# Approximate values from a learned model for possibly hypothetical materials (not calculations)

We ran ML-r2SCAN on Mn3Cu [P4/mmm] and found that its F<sub>vib</sub> including zero-point energy at 600 K is -143 meV per atom. We ran ML-r2SCAN+rVV10 on CdGa2SiAs4 [I-42m] and found that its F<sub>vib</sub> including zero-point energy at 600 K is -148 meV per atom. We ran ML-r2SCAN on NbGaO<sub>4</sub> [C2/m, #12] and found that its F<sub>vib</sub> including zero-point energy at 600 K is -32 meV per atom. We ran ML-r2SCAN+U+rVV10 on MgV3I8 [C2/m] and found that its F<sub>vib</sub> including zero-point energy at 600 K is -221 meV per atom. We ran ML-r2SCAN on Ba<sub>3</sub>B<sub>2</sub>N<sub>4</sub> [Pm-3m, #221] and found that its F<sub>vib</sub> including zero-point energy at 600 K is -85 meV per atom. When TiLa<sub>2</sub>S<sub>5</sub> [Pnma, #62] is calculated with ML-r2SCAN, the F<sub>vib</sub> including zero-point energy at 600 K is -134 meV per atom. When LiCa2MgTaO6 [P-1] is calculated with ML-r2SCAN, the F<sub>vib</sub> including zero-point energy at 600 K is -47 meV per atom. We ran ML-r2SCAN on CrSb [P63/mmc] and found that its F<sub>vib</sub> including zero-point energy at 600 K is -160 meV per atom. We ran ML-r2SCAN+rVV10 on Al<sub>4</sub>P<sub>3</sub>As [P-43m, #215] and found that its F<sub>vib</sub> including zero-point energy at 600 K is -70 meV per atom. We ran ML-r2SCAN on La6Mg2SiS8 [P-4m2] and found that its F<sub>vib</sub> including zero-point energy at 600 K is -147 meV per atom. We ran ML-r2SCAN on Zr8BiP2PbC4 [P-6m2] and found that its F<sub>vib</sub> including zero-point energy at 600 K is -96 meV per atom. We ran ML-r2SCAN on CaRhIrO6 [P312] and found that its F<sub>vib</sub> including zero-point energy at 600 K is -46 meV per atom.